formula  space group  case  method  remark  result
GaAs0.4375P0.0625Sb0.5/In0.5625Ga0.4375As heterostructure, (110) orientation, at the in-plane lattice constant of Cd0.125Mg0.875Se  -  -  ML-HSE06 + spin-orbit coupling  -  estimated energy gap of GaAs0.4375P0.0625Sb0.5 0.54 eV
La-Mg-Ag compound LaMgAg3  Cmce, no. 64  -  ML-r2SCAN  -  550 nm reflectance 64 %
SrCd2Te2Se  Cmc21, no. 36  Va_{Sr}, in the growth that favours it most  ML-r²SCAN+rVV10 with HSE06 band edges  further charges may be stable  E_form at the VBM (q = +2) 1.3 eV
SbP3Se6  Pbca, no. 61  -  ML-r²SCAN and r²SCAN+rVV10  -  highest polar longitudinal optical phonon frequency 462 cm-1
ZnRu2O5  C2/c  -  ML-r2SCAN  -  VLT (10 nm film) 53 %
Ca2CuAu6  P-3m1  -  ML-r2SCAN  -  absorptive part ε_2 of the complex permittivity for 633 nm light 12
Y8SnAs3Se4  R-3m, no. 166  -  ML-r2SCAN  -  ρ_0 × λ 23 ×10⁻¹⁶ Ω m²
BaSi5  Immm  -  ML-r2SCAN  -  ρ_calc 3.6 g/cm3
NaLiAl2O4  C2  -  ML-r2SCAN  -  hole Fröhlich parameter α_h 7
Sc4N2SeS2  C2/m  -  ML-r2SCAN  -  transverse acoustic velocity 3.8 km/s
C8H18S2Te  C2/c, no. 15  -  ML-r²SCAN + spin-orbit coupling  -  bandgap (r2SCAN, SOC included) 2.9 eV
PaOI3  C2/m, no. 12  -  ML-r²SCAN+rVV10  -  vibrational free energy at 200 K -15 meV atom⁻¹